Estimated by a model fitted to DFT

Within surrogate r2SCAN+rVV10, a film of Pd(001) on VSi₂(112̄1) (C40 structure) (remark: this method has passed no lab check, and failed one on pairs that react) is found to have a work of separation of 4.34 J/m².
Within surrogate r2SCAN+rVV10, Pnma Pt2Ge3(100) on I-42d AgInSe2(101) (remark: this method failed a lab check: work of separation) is found to have a work of separation of 1.41 J/m².
Within surrogate r2SCAN+rVV10, C2/c Cu6Sn5(110) on P6/mmm YCu5(10-10) is found to have a work of separation of 2.71 J/m².
Within surrogate r2SCAN+rVV10, ZrH₂(112) (I4/mmm) covered by AlTi₄N₃(0001) (P6₃/mmc) is found to have a work of separation of 2.89 J/m².
Within surrogate r2SCAN+rVV10, Ti(101̄0) (P6₃/mmc) covered by MnAs(101̄0) (P6₃/mmc) is found to have a work of separation of 3.34 J/m².
Fm-3m Yb(100) on Fm-3m LiF(100) was studied in surrogate r2SCAN+rVV10 (remark: this method failed a lab check: work of separation), where its work of separation equals 0.38 J/m².
Within surrogate r2SCAN+rVV10, FePt(100) (P4/mmm) covered by Nb₂Se(001) (C2/m) is found to have a work of separation of 2.55 J/m².
Fm-3m VH2(111) on I-42d AgAlTe2(110) was studied in surrogate r2SCAN+rVV10 (remark: this method failed a lab check: work of separation), where its work of separation equals 0.54 J/m².
Within surrogate r2SCAN+rVV10, Mo₅Si₃(110) (I4/mcm) covered by Co₂FeAl(110) (Fm3̄m) is found to have a work of separation of 4.14 J/m².
Pd₂₀Te₇(011̄2) (R3̄) covered by Sc₅Ge₃(101̄0) (P6₃/mcm) was studied in surrogate r2SCAN+rVV10, where its work of separation equals 3.45 J/m².
YCuS₂(100) (Pnma) covered by LuS(100) (Fm3̄m) was studied in surrogate r2SCAN+rVV10 (remark: this method failed a lab check: work of separation), where its work of separation equals 0.96 J/m².
Within surrogate r2SCAN+rVV10, Ti(0001) (P6₃/mmc) covered by Nb₃Ge(100) (Pm3̄n) is found to have a work of separation of 4.31 J/m².